{"formula": "calcium tin fluoride CaSnF4", "sg": "P4/nmm", "case": "(100) slab", "xc": "ML-r2SCAN", "surface energy [J/m²]": 0.29}
{"formula": "Co5Ni2Zn5 intermetallic", "sg": "P4/mmm", "case": "(111) slab", "xc": "ML-r2SCAN", "surface energy [J/m²]": 1.90}
{"formula": "Sc3Cd5O12", "sg": "C2/m", "case": "(10-1) surface", "xc": "ML-r2SCAN", "surface energy [J/m²]": 0.75}
{"formula": "Sc2NiPt intermetallic", "sg": "P6_3/mmc", "case": "(11-20) slab", "xc": "ML-r2SCAN", "surface energy [J/m²]": 1.43}
{"formula": "CrSiPdW7 (331)", "sg": "Fm-3m", "xc": "ML-r2SCAN", "surface energy [J/m²]": 3.09}
{"formula": "orthorhombic yttrium cobaltite (121)", "xc": "ML-r2SCAN+rVV10", "surface energy [J/m²]": 2.05}
{"formula": "Rb3CrSe4", "sg": "Pnma", "case": "(010) surface", "xc": "ML-r2SCAN+rVV10", "surface energy [J/m²]": 0.28}
{"formula": "TiSnGe2Pb2O12", "sg": "P-1", "case": "(110) surface", "xc": "ML-r2SCAN", "surface energy [J/m²]": 0.97}